# Predictions of a model fitted to DFT for materials that may not exist (not first-principles results)

| Formula | Space group | System | Theory | Remark | (+/0) charge transition level above the VBM [eV] |
|---|---|---|---|---|---|
| GeS₂ | R3m, rhombohedral | Ge interstitial | ML-HSE06 hybrid DFT | further charges may be stable | 1.31 |